MgBeSi2N4 (I-4), (103) surface | ML-DFT (r2SCAN) | E_surf: 2.6 J/m^2
Ag4ZrSn3Te8(10-116) (R-3m) | an ML model of the study of adsorption in HSE06 (starting from r²SCAN's structures) | CO adsorption energy (HSE06): -0.5 eV
YFO (P-1) | ML-r²SCANh (remark: without LO-TO splitting) | highest optical phonon frequency at Γ: 701 1/cm
amorphous aluminum lanthanum silicon oxide (Al0.7La0.23Si0.07O1.535) | ML-r²SCAN with HSE06's shift (remark: a learned potential made the glass; this method failed a lab check) | predicted Tauc-plot optical bandgap: 6.2 eV